Properties predicted by machine learning for real and hypothetical materials.

With ML-r2SCAN+rVV10, we obtain for NaCa2Br5 (Cmcm, no. 63) a mh* of 2.49 m_e. With ML-DFT-r2SCAN, we obtain for SrPt(PO4)2 (P-3) a mh* of 3.6 m_e. With ML-r2SCAN, averaged at 300 K, over all directions, we obtain for Ca2SrO3 (Cmc21) an avg. mh* of 2.77 m_e. Calculations on CsSnIO6 (P312, no. 149) with ML-r2SCAN+rVV10 yield a mh* of 10.3 m_e. Calculations on CsNaSc2Cl8 (R-3, no. 148) with ML-r2SCAN+rVV10 yield a mh* of 8.3 m_e. With ML-DFT-r2SCAN, we obtain for Th3HfO8 (Pm-3m, no. 221) a mh* of 1.37 m_e. With ML-r2SCAN+rVV10, we obtain for barium nitride hydride (P-3m1, no. 164) a mh* of 1.53 m_e. Calculations on Cs2CaCeS4 (P2/m, no. 10) with ML-DFT-r2SCAN yield a mh* of 1.43 m_e. With ML-DFT-r2SCAN, we obtain for Sr2CuSnO5 (Cmc21) a mh* of 6.1 m_e. With ML-DFT-r2SCAN, we obtain for Ge2SiAs2 (C2/m, no. 12) a mh* of 0.36 m_e. Calculations on Sr3V6Ge2Se14 (Cmc21, no. 36) with ML-r2SCAN+rVV10 yield a mh* of 5.7 m_e. With ML-DFT-r2SCAN, we obtain for K2ThRe2N6 (C2/m) a mh* of 2.32 m_e. Calculations on C12H16N2Te3S (P-1) with ML-r2SCAN+rVV10 yield a mh* of 3.3 m_e. With ML-r2SCAN+rVV10, we obtain for Cu2DyGaSe4 (I-4, no. 82) a mh* of 1.13 m_e. With ML-DFT-r2SCAN, we obtain for BaCuAuO4 (C2/m) a mh* of 3.4 m_e. Calculations on C6H26Mg2Mn3N8S6 (P-1, no. 2) with ML-r2SCAN+rVV10 yield a mh* of 11.6 m_e. Calculations on strontium yttrium niobate (Pn-3, no. 201) with ML-DFT-r2SCAN yield a mh* of 3.6 m_e. Calculations on ZnAlNbO5 (C2/c, no. 15) with ML-DFT-r2SCAN yield a mh* of 2.63 m_e. With ML-r2SCAN+rVV10, we obtain for RbYMgTe3 (Cmcm, no. 63) a mh* of 0.60 m_e. With ML-r2SCAN+rVV10, we obtain for C9H12INO3 (P21, no. 4) a mh* of 7.3 m_e. Calculations on SrAlIO6 (P-31c, no. 163) with ML-DFT-r2SCAN yield a mh* of 8.7 m_e. With ML-DFT-r2SCAN, we obtain for BaSrSF2 (I4mm) a mh* of 1.57 m_e. With ML-DFT-r2SCAN, we obtain for Sr2SnSe3F2 (Pnma, no. 62) a mh* of 1.49 m_e. Calculations on Al5Ga15Se12S8 (Pnnm, no. 58) with ML-DFT-r2SCAN yield a mh* of 1.18 m_e. With ML-r2SCAN+rVV10, we obtain for Li7La2AgSb2Se10 (P212121) a mh* of 1.58 m_e. Calculations on K4Cu3(HPO4)2(PO4)2 (P21/c) with ML-DFT-r2SCAN yield a mh* of 15.7 m_e. With ML-r2SCAN+U, we obtain for CrSnF4 (I41md, no. 109) a mh* of 10.8 m_e. Calculations on Cl6BiSb2As (P21/c) with ML-r2SCAN+rVV10 yield a mh* of 1.52 m_e. With ML-r2SCAN+rVV10, we obtain for Pb2MgO2Cl2 (Pmna, no. 53) a mh* of 1.94 m_e. Calculations on C24H30Cl4N4O2 (P-1, no. 2) with ML-r2SCAN+rVV10 yield a mh* of 8.5 m_e. Calculations on V6As8P4O33 (P212121) with ML-DFT-r2SCAN yield a mh* of 31.9 m_e. With ML-DFT-r2SCAN, we obtain for Y8TeSe7O32F8 (P-1, no. 2) a mh* of 16.0 m_e.